formula & symmetry & system & theory & result \\
\hline
RbK(OH)$_2$ & P2$_1$ & 300 K & ML-DFT-r2SCAN & coherence contribution to lattice thermal conductivity in percent 29.2 \\
V$_5$Cu$_6$Si$_3$Rh & P-4m2 & - & ML-DFT-r2SCAN & C$_{12}$ 115 GPa \\
La$_2$Sn$_3$WO$_{12}$ & R-3m & - & ML-r²SCAN+U shifted to the HSE06 gap & predicted energy difference ΔE (absorption onset minus band gap) 0.323 eV \\
BaTaF7 & P21/m & - & ML-DFT-r2SCAN & vibrational Helmholtz free energy at 100 K 47.5 meV per atom \\